indium-germanium-sulfur glass (43 at.% In, 40 at.% Ge and 17 at.% S) was studied in ML-r²SCAN (remark: a learned potential made the glass), where its static dielectric constant equals 27.4.
Within ML-r²SCAN, amorphous Bi70Ga15Ta15 oxide (remark: a learned potential made the glass) is found to have a static dielectric constant of 25.0.
Within ML-r²SCAN, amorphous Ge68Se24S8 (remark: a learned potential made the glass) is found to have a static dielectric constant of 21.9.
(Ga0.55Al0.45)2O3 glass was studied in ML-r²SCAN (remark: a learned potential made the glass), where its static dielectric constant equals 10.1.
amorphous Bi48La36Ba8Zr8 oxide was studied in ML-r²SCAN (remark: a learned potential made the glass), where its static dielectric constant equals 21.3.
Mg/Al-doped Ta2O5 glass (10 cation % Mg and 3 cation % Al) was studied in ML-r²SCAN (remark: a learned potential made the glass), where its static dielectric constant equals 17.8.
Within ML-r²SCAN, Si-B-Al-Ca-O glass (cation ratio Si:B:Al:Ca = 67:20:9:4) (remark: a learned potential made the glass) is found to have a static dielectric constant of 4.26.
Within ML-r²SCAN, Zn-Si-W-O glass (cation ratio Zn:Si:W = 62:27:11) (remark: a learned potential made the glass) is found to have a static dielectric constant of 9.9.
Within ML-r²SCAN, amorphous Mg50Co35Y15 oxide (remark: a learned potential made the glass) is found to have a static dielectric constant of 13.4.
Within ML-r²SCAN, Sn-Nb-In-O glass (cation ratio Sn:Nb:In = 59:23:18) (remark: a learned potential made the glass) is found to have a static dielectric constant of 16.4.
Within ML-r²SCAN, Ba-doped HfO2 glass (16 cation % Ba) (remark: a learned potential made the glass) is found to have a static dielectric constant of 17.4.
Hf-Al-Zr-O glass (cation ratio Hf:Al:Zr = 51:25:24) was studied in ML-r²SCAN (remark: a learned potential made the glass), where its static dielectric constant equals 17.9.